formula	space group	case	functional	remark	result
MgZnSi₂O₆ orthopyroxene	-	-	ML-r²SCAN	-	bulk modulus 116 GPa
face-centered cubic Au(111)/cubic Fe(110)	-	-	ML-r²SCAN+rVV10	this method failed a lab check	work of separation 3.5 J/m²
Ba₂ZrO₄	I4/mmm	-	ML-HSE	-	electronic permittivity 3.9
MgₓZn₁₋ₓO (x = 0.125)/InₓAl₁₋ₓN (x = 0.25) heterojunction, (0001) orientation, at the in-plane lattice constant of GaN	-	-	ML-HSE06+SOC	this method failed a lab check	electron barrier from the first layer into the second 0.3 eV
LaAlTeO6	P312	-	ML-r²SCAN	-	electronic permittivity by r2SCAN 3.5
GeS monolayer contacted by Sb(01-12)	-	-	ML-r²SCAN+rVV10 with HSE06 band edges	this method failed a lab check	electron barrier 1.1 eV
SrTiO3	Pm-3m	interstitial Cl	an ML model of the study of a defect (r²SCAN, against HSE06's band edges)	further charges may be stable	defect's formation energy in mid-gap, under the growth that favours it 6.0 eV
In₃Pt₃Au₂B	Pmc2₁	-	ML-r²SCAN	-	bulk modulus 138 GPa
Mg8Cd4Sn3As12	P-43m	-	ML-r²SCAN	-	predicted band gap 0.6 eV
K3Ag3As2	R-3m	Ba on K's site	ML-HSE	further charges may be stable	transition level above valence band (+1/0) 1.6 eV
NiPRh₂	R3m	-	ML-r²SCAN	-	energy of formation -0.4 eV/atom
bilayer NbCrSe₅	-	-	ML-r²SCAN+rVV10	this method failed a lab check	work of separation 0.41 J/m²
TaNb₂O₃	P4/mmm	-	ML-r²SCAN	-	bulk modulus 272 GPa
non-crystalline Te₇₃S₂₃As₄	-	-	ML-r²SCAN+rVV10	a learned potential made the glass	Young's modulus 18 GPa
ordered Mg₀.₅Cd₀.₅Se	I-42d	-	ML-r²SCAN	-	electronic permittivity 5.1
Si(110) with a Lu₅Si₃ overlayer	-	-	ML-r²SCAN with HSE06 band edges	this method failed a lab check	electron barrier 0.3 eV
ScHfPtZn	F-43m	-	ML-r²SCAN	-	plasma frequency 4.5 eV
BeZnNiH₂F₄(11-2) surface	C2	-	ML-r²SCAN+rVV10	-	ionization energy 6.7 eV
Ga₄GeO₈	C2/m	interstitial H atom (Hᵢ), in the growth limit that most favours this defect	ML-r²SCAN with HSE06 band edges	further charges may be stable	formation energy with Fermi level in mid gap -0.1 eV
non-crystalline Zr₀.₉₃Ba₀.₀₇O₁.₁₁N₀.₅₅	-	-	ML-r²SCAN with HSE06's shift	a learned potential made the glass; this method failed a lab check	predicted Tauc gap 3.3 eV
Zr₂RuPtSn₂	I-42d	substitutional Al impurity at the Sn site (AlSn)	ML-DD-RSH-CAM	further charges may be stable	transition level above valence band (0/-1) 0.0 eV
Hf6Sn2C	Fm-3m	(111) surface	ML-r²SCAN	-	work function 4.2 eV
C₇H₃Cl₂NO	P-1	N-on-H antisite defect (NH)	ML-HSE	further charges may be stable	transition level above valence band (0/-1) 3.2 eV
matlockite-type BaHCl(001) covered by MgCu2-type ZrW₂(100)	-	-	ML-r²SCAN+rVV10 with HSE06 band edges	this method failed a lab check	electron barrier 1.1 eV
Na₄In₃AsS₈	R-3m	-	ML-r²SCANh	-	static permittivity 28
MgIn₂SiN₄	P2₁	-	ML-r²SCAN	-	mean electron mass 0.24 m_e
C₁₂H₈O₁₀P₂W₂	P-1	O-on-C antisite defect (OC)	ML-r²SCAN with HSE06 band edges	further charges may be stable	transition level above valence band (+1/0) 0.5 eV
GaAs₁₋ₓSbₓ (x = 0.625)/GaAs₁₋ₓPₓ (x = 0.6875) heterojunction, (001) orientation, at the in-plane lattice constant of InP	-	-	ML-HSE06+SOC	this method failed a lab check	electron barrier from the first layer into the second -0.1 eV
Lu₃GaO₆(110) surface	Cmc2₁	-	ML-r²SCAN	-	ionization energy 5.7 eV
GaP(110) with a NiSb₂ overlayer	-	-	ML-r²SCAN	-	interface energy 0.9 J/m²
amorphous Co59Al26Ta7Cr8	-	-	ML-r²SCAN	a learned potential made the glass	formation energy -0.1 eV/atom
a-SiO₂/(Ba,Lu)Ox/a-HfO₂ (Ba:Lu = 50:50 in the interlayer)	-	-	ML-r²SCAN	a learned potential made the glass; this method failed a lab check; the HfO2 is largely crystalline	threshold shift -0.87 V